{"formula": "non-crystalline La14.9Zr13.8Al8.6O62.8", "xc": "ML-r2SCAN with HSE06's shift", "remark": "a learned potential made the glass; this method failed a lab check", "estimated Tauc optical gap [eV]": 5.4}
{"formula": "SSe5Y4", "sg": "Pmn21, orthorhombic", "xc": "ML-r2SCAN+D4", "heat of formation [eV atom⁻¹]": -2.2}
{"formula": "NbIBr2Cl", "sg": "C2/m", "xc": "ML-r2SCAN+rVV10", "CBM effective mass [m_e]": 2.7}
{"formula": "amorphous Sb48Se45S7", "xc": "ML-r2SCAN+rVV10", "remark": "a learned potential made the glass", "formation energy [eV atom⁻¹]": -0.1}
{"formula": "KS2Tm", "sg": "R-3m, rhombohedral", "case": "S vacancy", "xc": "ML-HSE", "remark": "further charges may be stable; 4f levels left out", "(+/0) thermodynamic transition level above the valence band edge [eV]": 2.9}
{"formula": "Mn3Re3Ru2C4", "sg": "I4/mmm", "case": "C migration by the vacancy mechanism, path: the easiest", "xc": "ML-r2SCAN on a learned potential's paths", "migration energy [eV]": 2.8}
{"formula": "Ba3CaAg7Pd3", "sg": "P-6m2", "xc": "ML-HSE", "estimated band gap Eg [eV]": 0.0}
{"formula": "NSc2Ti2", "sg": "R-3m, rhombohedral", "xc": "ML-GGA-PBEsol", "electrical resistivity at 300 K [μΩ-cm]": 71}
{"formula": "interface of InxGa1−xAs (x = 0.375) with InxAl1−xP (x = 0.75) (substrate: InP(001))", "xc": "ML-HSE06 + SOC", "remark": "this method failed a lab check", "conduction band offset Ec(second layer) − Ec(first layer) [eV]": 0.6}
{"formula": "a-HfO2/Bi3Pd interface", "xc": "ML-r²SCAN", "remark": "a learned potential made the glass; this method failed a lab check", "eWF [eV]": 4.4}
{"formula": "InIr3B", "sg": "Pm-3m", "case": "(221) surface", "xc": "ML-r2SCAN+rVV10", "specific surface energy [J m⁻²]": 2.3}
{"formula": "BaCa3Pt(112) surface", "sg": "I4mm, tetragonal", "xc": "ML-r²SCAN", "vacuum work function [eV]": 2.6}